Estimates for ideal, clean interfaces

C49 ZrSi$_2$ (010)/tetragonal MoO$_2$ (100) interface by ML-predicted r2SCAN+rVV10 -> work of separation 2.4 J/m²
polar orthorhombic hafnia-structured ZrO$_2$ (210)/Au (111) interface by ML-predicted r2SCAN+rVV10 (remark: this method failed a lab check: a work of adhesion's change between two substrates) -> work of separation 0.9 J/m²
hexagonal NbN (10$\bar{1}$0)/orthorhombic PdGe (011) interface by ML-predicted r2SCAN+rVV10 -> work of separation 1.2 J/m²
P63/mmc Ti2GaC(0001) on R-3c LaCuO3(11-20) by ML-predicted r2SCAN+rVV10 -> work of separation 7.5 J/m²
TiB (210)/Co (0001) interface by ML-predicted r2SCAN+rVV10 (remark: this method has passed no lab check, and failed one on pairs that react) -> work of separation 4.6 J/m²
B1 LuN (100)/tetragonal Sr$_3$Ti$_2$O$_7$ (001) interface by ML-predicted r2SCAN+rVV10 -> work of separation 0.8 J/m²
delafossite PtCoO$_2$ (0001)/β-DyH$_2$ (111) interface by ML-predicted r2SCAN+rVV10 -> work of separation 5 J/m²
orthorhombic PdGe (111)/orthorhombic BaBr$_2$ (100) interface by ML-predicted r2SCAN+rVV10 (remark: this method failed a lab check: work of separation) -> work of separation 0.5 J/m²
P-3m1 BaMg2P2(10-11) on I4/mmm Bi2O2Se(112) by ML-predicted r2SCAN+rVV10 -> work of separation 0.9 J/m²
P-3m1 SiTe2(0001) on I4/m Nb5Se4(100) by ML-predicted r2SCAN+rVV10 -> work of separation 0.4 J/m²
tetragonal MgH$_2$ (100)/P-AuBr (001) interface by ML-predicted r2SCAN+rVV10 -> work of separation 0.1 J/m²
tetragonal V$_8$N (100)/cubic HfN (100) interface by ML-predicted r2SCAN+rVV10 -> work of separation 3.7 J/m²